# Output of a DFT surrogate for real and hypothetical materials

We ran ML-HSE on Mg4CdTe4Se (Imm2, #44) and found that its predicted band gap is 2.83 eV. When the GaCd2AgTe4 (102) surface (I-42m, #121) is calculated with ML-r²SCAN, the adsorption energy of H2O by r2SCAN is -0.81 eV. We ran ML-r²SCAN with HSE06 band edges on a N atom occupying a P lattice site (N_P) in RuP3 (P-1, #2) (in the growth limit that most favours this defect) (remark: further charges may be stable) and found that its formation energy with Fermi level in mid gap is 1.95 eV. We ran ML-r²SCAN on Mo4YN5 (P4/mmm, #123) and found that its resistivity at 300 K is 50 μΩ cm.